compound; space group; functional; F_vib(200 K) [meV/atom]
Hg₃MgCs₂Te₆; P3m1; ML-r2SCAN+rVV10; -36.2
GaCuAgF₆; P-31c; ML-r2SCAN+U; 28.9
ZnSc₁₂Si₄C₃; Cmcm; ML-DFT-r2SCAN; 33.5
BiAgK₂Cl₆; Fm-3m; ML-r2SCAN+rVV10; -25.2
VTaGeC; P-3m1; ML-DFT-r2SCAN; 41.4
Bi₂GeSe₄; Cm; ML-r2SCAN+rVV10; -18.5
CrNaS₂; R3m; ML-DFT-r2SCAN; 27.1
Ti4SnN3; P63/mmc; ML-DFT-r2SCAN; 53.6
BiCuZr₄; P4/mcc; ML-DFT-r2SCAN; -3.2
HgInNa₃I₈; C2/c; ML-r2SCAN+rVV10; -35.3
Bi₆Sn₂SrTe₈S₄; P-31m; ML-r2SCAN+rVV10; -22.5
CuRa₂AsO; P-1; ML-r2SCAN+rVV10; -10.1